# A fitted model's guesses for possibly hypothetical materials

We ran ML-r2SCAN meta-GGA on crystalline TcWC2 on amorphous Al2O3 with 4.5 O/nm² between them (remark: a learned potential made the glass) and found that its unrelaxed work of separation is 2.15 J/m².